Predictions of a model fitted to DFT for known or invented materials (not simulated directly):

ML-r²SCAN run on CoFe7 (space group Immm, orthorhombic), (011) surface plane finished: energy of hydrogen adsorption with the regularized-restored SCAN (r²SCAN) functional = -0.74 eV
ML-HSE06+SOC run on GaAs0.0625Sb0.9375/GaSb on InAs(110) (remark: this method failed a lab check) finished: VBO (GaAs0.0625Sb0.9375 − GaSb) = -0.04 eV
ML-BEEF-vdW, on RPBE's structures run on Sn3P (space group P6_3/mmc, hexagonal), (0001) surface plane finished: BEEF-vdW nitrogen adsorption energy E_ads = 1.01 eV
ML-r2SCAN+rVV10 with HSE06 band edges run on single-layer WS2 supported on Cd(10-10) (remark: this method failed a lab check) finished: electron injection barrier = 0.49 eV
ML-HSE06 run on BiRb6Sb (space group P-6m2, hexagonal), (11-20) surface plane, from the bulk band edges finished: ionization potential (IP) = 2.09 eV
an ML model of a learned potential run on a-Te12Si11S77 finished: mass density ρ_m = 2.44 g cm⁻³
ML-r2SCAN with HSE06 band edges run on orthorhombic scandium molybdate, magnesium on the scandium site (MgSc) (remark: further charges may be stable) finished: (0/-) CTL above the VBM = 1.25 eV
ML-r2SCAN+rVV10 run on Sn(100) on N-terminated Ta2N(−12−11) (remark: this method failed a lab check) finished: work of separation = 1.91 J/m^2
ML-r²SCAN run on Au solute in Cu at 500 K finished: ΔG_seg (bulk → GB) = -0.33 eV
ML-HSE06 run on melt-quenched amorphous Ta-Al-Mg-O-N (cation ratio Ta:Al:Mg = 48:47:5, N/(N+O) = 0.29) (remark: a learned potential made the glass) finished: predicted E_gap (incl. tail states) = 3.56 eV
ML-r2SCAN with HSE06 band edges run on ZrAs on SiGe(001) (remark: this method failed a lab check) finished: electron injection barrier = 0.50 eV
ML-r²SCAN run on crystalline Hf3Au deposited on a-HfO2, interfacial oxygen 7 nm⁻² (remark: a learned potential made the glass; this method failed a lab check) finished: effective metal work function = 3.56 eV
ML-r²SCAN run on La4BaO6 (space group Cmcm, orthorhombic) finished: shear modulus μ = 43.0 GPa
ML-r2SCAN with HSE06 band edges run on strontium chromate (space group I4_1/a, tetragonal), vacancy on the strontium sublattice (VSr) (remark: further charges may be stable) finished: (+/0) CTL above the VBM = 0.90 eV
ML-r²SCAN run on Cd2VO7P (space group Cm, monoclinic), (100) surface plane finished: ionization potential (IP) = 7.29 eV
ML-HSE06 run on TiSi2N4 (space group R-3m, rhombohedral) finished: high-frequency relative permittivity = 5.86
ML-RPBE run on Hf7CaS12 (space group C2, monoclinic), (021) surface plane finished: RPBE-calculated adsorption energy E_ads for CO = -0.89 eV
ML-r²SCAN run on Al2CaTe3S (space group R3m, rhombohedral) finished: static ε_r = 9.6
ML-HSE06 run on CaGe4O9 (space group C2), N on O's site (remark: further charges may be stable) finished: (0/-) CTL above the VBM = 2.55 eV
ML-r²SCAN run on Mn3CoCr12 (space group Pmmm, orthorhombic) finished: predicted band gap E_g = 0.00 eV
ML-r2SCAN+rVV10 run on a-Sn35Bi43S22 (remark: a learned potential made the glass) finished: Young's modulus (Y) = 32.0 GPa
ML-r2SCAN+U run on VAl3O6 (space group P2_1/m, monoclinic) finished: enthalpy of formation = -3.15 eV atom⁻¹
ML-r²SCAN run on ScBAl2O6 (space group Cc, monoclinic) finished: static ε_r = 11.3
ML-r²SCAN run on Pt5MnSi (space group P4/mmm, tetragonal) finished: enthalpy of formation = -0.63 eV atom⁻¹